# Output of a DFT surrogate for materials that may not exist

ML-r²SCAN+rVV10 with HSE06 band edges gives LaInO<sub>3</sub> (001) covered by Pt<sub>3</sub>Sn (111) a barrier height Φ<sub>Bn</sub> of 2.1 eV.

ML-r²SCAN+rVV10 with HSE06 band edges gives CaF<sub>2</sub> (111) covered by Y (0001) a barrier height Φ<sub>Bn</sub> of 1.9 eV.

ML-r²SCAN+rVV10 with HSE06 band edges predicts that TiN(001) on KCl(110) (rock salt structure) has a barrier height Φ<sub>Bn</sub> of 1.6 eV.

ML-r²SCAN+rVV10 with HSE06 band edges predicts that quartz-type SiO<sub>2</sub> (0001) covered by CuPd (110) has a barrier height Φ<sub>Bn</sub> of 2.6 eV.

ML-r²SCAN+rVV10 with HSE06 band edges predicts that Rh(111) on BiOCl(001) (matlockite structure) has a barrier height Φ<sub>Bn</sub> of 0.1 eV.

ML-r²SCAN+rVV10 with HSE06 band edges predicts that CaF<sub>2</sub> (110) covered by Cu<sub>3</sub>Au (111) has a barrier height Φ<sub>Bn</sub> of 4.6 eV.

ML-r²SCAN+rVV10 with HSE06 band edges gives Tl(0001) on ZnGa2O4(001) (spinel structure) a barrier height Φ<sub>Bn</sub> of 0.7 eV.

ML-r²SCAN+rVV10 with HSE06 band edges gives Ta<sub>2</sub>O<sub>5</sub> (110) covered by Co (0001) a barrier height Φ<sub>Bn</sub> of 1.8 eV.

ML-r²SCAN+rVV10 with HSE06 band edges gives ZnO (11−20) covered by RuAl (110) a barrier height Φ<sub>Bn</sub> of 0.0 eV.

ML-r²SCAN+rVV10 with HSE06 band edges predicts that β-silicon nitride-type Si<sub>3</sub>N<sub>4</sub> (0001) covered by Cu<sub>3</sub>Au (111) has a barrier height Φ<sub>Bn</sub> of 3.9 eV.

ML-r²SCAN+rVV10 with HSE06 band edges predicts that CdF<sub>2</sub> (111) covered by CuPd (110) has a barrier height Φ<sub>Bn</sub> of 0.8 eV.

ML-r²SCAN+rVV10 with HSE06 band edges predicts that CuZn(110) on In2O3(11−20) (corundum structure) has a barrier height Φ<sub>Bn</sub> of -0.4 eV.